# Surrogate-model predictions for real and hypothetical materials (not calculations)

Task: estimate the ML-HSE06 result for the (011) Gd4Ti3O12 surface (P2_1/c) (from the bulk band edges).
Answer: ionization potential (IP) 7.22 eV

Q: What does ML-r2SCAN+U give for the (110) BaFeCrO4 surface (Imma) (from the bulk band edges)?
A: The ionization potential (IP) is 3.88 eV.

Q: What does ML-HSE06 give for the (510) surface of TeSe2 (C2/m) (from the bulk band edges)?
A: The ionization potential (IP) is 5.34 eV.

Task: estimate the ML-r2SCAN result for the (401) NbVO5 surface (C2/m) (from the bulk band edges).
Answer: ionization potential (IP) 8.77 eV

Task: estimate the ML-HSE06 result for the (001) surface of Rb2PbZnS4 (I-42m) (from the bulk band edges).
Answer: ionization potential (IP) 4.30 eV

Q: What does ML-HSE06 give for the (001) B3O3N surface (Pmc2_1) (from the bulk band edges)?
A: The ionization potential (IP) is 8.95 eV.

Q: What does ML-r2SCAN give for the (13-1) Sr2H3B5O11 surface (C2) (from the bulk band edges)?
A: The ionization potential (IP) is 6.82 eV.

Q: What does ML-HSE06 give for the (110) Ag2FeSiSe4 surface (Pmn2_1) (from the bulk band edges)?
A: The ionization potential (IP) is 5.88 eV.

Task: estimate the ML-r2SCAN+rVV10 result for the (0001) InAlSi2S6 surface (R3) (from the bulk band edges).
Answer: ionization potential (IP) 6.35 eV

Task: estimate the ML-HSE06 result for the (-241) Sr2In5P5 surface (P-1) (from the bulk band edges).
Answer: ionization potential (IP) 3.96 eV

Task: estimate the ML-r2SCAN+U result for the (42-3) Ca2Dy2O7 surface (C2) (from the bulk band edges) (remark: 4f levels left out).
Answer: ionization potential (IP) 5.48 eV

Q: What does ML-r2SCAN give for the (100) surface of Zn(SCN)2 (C2/c) (from the bulk band edges)?
A: The ionization potential (IP) is 6.74 eV.

Task: estimate the ML-r2SCAN result for the (011) CuVO3F surface (P-1) (from the bulk band edges).
Answer: ionization potential (IP) 7.62 eV

Q: What does ML-r2SCAN give for the (111) Cs10Na5In3O12 surface (Pmmn) (from the bulk band edges)?
A: The ionization potential (IP) is 2.51 eV.

Q: What does ML-r2SCAN give for the (001) NaInP2O7 surface (P2_1) (from the bulk band edges)?
A: The ionization potential (IP) is 8.13 eV.

Task: estimate the ML-HSE06 result for the (10-14) surface of LuCrN2 (R-3m) (from the bulk band edges).
Answer: ionization potential (IP) 3.96 eV

Q: What does ML-r2SCAN+rVV10 give for the (001) AgZn2GaTe4 surface (I-42m) (from the bulk band edges)?
A: The ionization potential (IP) is 5.04 eV.

Task: estimate the ML-HSE06 result for the (110) Ba5Al6O14 surface (Cmc2_1) (from the bulk band edges).
Answer: ionization potential (IP) 5.70 eV

Task: estimate the ML-r2SCAN+rVV10 result for the (-111) C12H13N5O2S surface (P-1) (from the bulk band edges).
Answer: ionization potential (IP) 5.61 eV

Q: What does ML-r2SCAN+U give for the (100) TlZnMoF6 surface (Imma) (from the bulk band edges)?
A: The ionization potential (IP) is 6.19 eV.

Task: estimate the ML-HSE06 result for the (100) Y2MgNiO6 surface (P2_1/c) (from the bulk band edges).
Answer: ionization potential (IP) 7.45 eV

Task: estimate the ML-HSE06 result for the (001) SrAg2SnS4 surface (I222) (from the bulk band edges).
Answer: ionization potential (IP) 5.19 eV

Q: What does ML-r2SCAN give for the (0001) BaNb2O3(PO4)2 surface (R-3c) (from the bulk band edges)?
A: The ionization potential (IP) is 5.39 eV.

Q: What does ML-HSE06 give for the (01-12) CrCuF6 surface (R-3) (from the bulk band edges)?
A: The ionization potential (IP) is 10.07 eV.

Q: What does ML-HSE06 give for the (111) surface of Cu2SnO4 (Cmmm) (from the bulk band edges)?
A: The ionization potential (IP) is 6.90 eV.

Q: What does ML-r2SCAN+U give for the (001) surface of Ba2PtV2O8(OH) (P2_1/m) (from the bulk band edges)?
A: The ionization potential (IP) is 5.42 eV.

Task: estimate the ML-r2SCAN result for the (001) surface of Na8PuHf3Ge4O20 (P-1) (from the bulk band edges).
Answer: ionization potential (IP) 4.87 eV

Task: estimate the ML-HSE06 result for the (0001) surface of ZnH(OH) (P3m1) (from the bulk band edges).
Answer: ionization potential (IP) 6.55 eV

Task: estimate the ML-HSE06 result for the (101) Sr2Dy2Lu2Sc2O11 surface (P2) (from the bulk band edges) (remark: 4f levels left out).
Answer: ionization potential (IP) 6.15 eV

Q: What does ML-HSE06 give for the (001) AgZn2AlO4 surface (Pmn2_1) (from the bulk band edges)?
A: The ionization potential (IP) is 6.77 eV.

Q: What does ML-HSE06 give for the (100) BaEr2O4 surface (Pnma) (from the bulk band edges) (remark: 4f levels left out)?
A: The ionization potential (IP) is 3.83 eV.

Q: What does ML-r2SCAN give for the (001) In3NiO8 surface (P1) (from the bulk band edges)?
A: The ionization potential (IP) is 6.54 eV.